1. Y3Cu7Zn2 in P4/mbm: ML-r²SCAN estimated E_gap 0.00 eV
2. hexagonal Bi3GaZr5 in P63/mcm: ML-r²SCAN formation energy per atom -0.59 eV atom⁻¹
3. monoclinic AuBaIn in C2/m: ML-r²SCAN formation energy per atom -0.72 eV atom⁻¹
4. amorphous Zn60Ga26Al14 oxide: ML-r²SCAN+rVV10 (remark: a learned potential made the glass) Young's modulus of elasticity 97 GPa
5. C2/m TaSb2(10-1) on F-43m AlP(110): ML-r²SCAN+rVV10 (remark: this method failed a lab check) W_sep 0.59 J/m2
6. monoclinic N2O5Tl2 in Pm, (001) surface: ML-r²SCAN surface energy per unit area 0.17 J/m2
7. monoclinic Cu5O4Ru in C2/m: ML-r²SCAN plasma energy 1.49 eV
8. monoclinic N2OZr2 in C2: ML-HSE estimated E_gap 2.80 eV
9. amorphous Ta0.78Ti0.11W0.11O2.5: ML-r²SCAN+rVV10 (remark: a learned potential made the glass) Young's modulus of elasticity 84 GPa
10. SrTa4O11 in P6322, Sr migration by the vacancy mechanism, charge: 2, path: the easiest: ML-r²SCAN on a learned potential's paths migration barrier 2.36 eV
11. cubic FeSbTcTi in F-43m, molybdenum replacing technetium: an ML model of the study of a defect (r²SCAN+rVV10, against HSE06's band edges) (remark: further charges may be stable) formation energy of the defect with the Fermi level at mid-gap, under growth conditions that favour it 0.58 eV
12. Pt(001)/Ti2N(110) (anti-rutile structure) stack: ML-r²SCAN+rVV10 (remark: this method failed a lab check) W_sep 4.96 J/m2
13. γ-Co2Zn11, Co–Zn antisite pair, charge: 0: ML-r²SCAN swap energy ΔE_swap for two nearby atoms 0.04 eV
14. P2/c LuTaO4(010) on P41212 TeO2(101): ML-r²SCAN+rVV10 (remark: this method failed a lab check) W_sep 0.68 J/m2
15. YLuO3 in Pnma, Y migration by the vacancy mechanism, charge: 3, path: the easiest: ML-HSE06 on a learned potential's paths migration barrier 2.97 eV
16. monoclinic OS2Tm2 in P21/c, (100) surface, from the bulk band edges: ML-r²SCAN (remark: 4f levels left out) ionisation energy 5.38 eV
17. VSe2–1L SnS interface: ML-r²SCAN+rVV10 unrelaxed work of separation W_sep 0.37 J/m2
18. cubic O12P6SZn4 in I-43m, arsenic replacing sulfur: ML-r²SCAN with HSE06 band edges (remark: further charges may be stable) ε(+1/0) − Ev 1.08 eV
19. cubic AlP(110)/tetragonal Sr3Ti2O7(001) interface: ML-r²SCAN+rVV10 with HSE06 band edges valence band lineup (AlP measured from Sr3Ti2O7) 2.32 eV
20. hexagonal Al3ErN4O3SiSr in P63mc: ML-r²SCAN CBM effective mass 0.44 m₀
21. amorphous S0.8As0.2: ML-r²SCAN+rVV10 (remark: a learned potential made the glass) dens. 2.50 g cm⁻³
22. monoclinic Be2MgO4Zn in Pc, at 300 kelvin: ML-r²SCAN isotopically pure lattice thermal conductivity 24.4 W/mK
23. junction between Ca0.5Pb0.5Zr0.25Hf0.75O3 and La0.5Bi0.5Sc0.5Lu0.5O3, (001) orientation, at the in-plane lattice constant of BiScO3: an ML model of a dielectric-dependent hybrid+SOC (remark: this method failed a lab check) valence band lineup (Ca0.5Pb0.5Zr0.25Hf0.75O3 measured from La0.5Bi0.5Sc0.5Lu0.5O3) 0.20 eV
24. cubic BeNiTi2 in Fm-3m: ML-r²SCAN plasma energy 3.63 eV
25. tetragonal Se2SrZn in I-42d, neutral vacancy on the selenium sublattice, Se-rich limit: ML-r²SCAN+rVV10 ΔEf 3.41 eV
26. orthorhombic AgAu2Pd3 in Cmmm: ML-r²SCAN bulk modulus B 158 GPa
27. interface between LaAl and a-HfO2: ML-r²SCAN (remark: a learned potential made the glass) unrelaxed work of separation 2.81 J/m2
28. hexagonal BNaO9PbTi3 in P63mc: ML-r²SCAN estimated E_gap 2.87 eV
29. orthorhombic Ca4Cu3Sn in Pmm2: ML-r²SCAN bulk modulus B 39.0 GPa
30. tetragonal Pd4S in P-421c, (211) surface: ML-r²SCAN+rVV10 surface energy per unit area 1.56 J/m2
31. tetragonal As4BeMgSn2 in I-4, oxygen replacing arsenic: ML-r²SCAN+rVV10 with HSE06 band edges (remark: further charges may be stable) ε(0/−1) − Ev 0.46 eV
32. amorphous In54Ga27Zn11Zr8 oxide: ML-r²SCAN+rVV10 (remark: a learned potential made the glass) Young's modulus of elasticity 110 GPa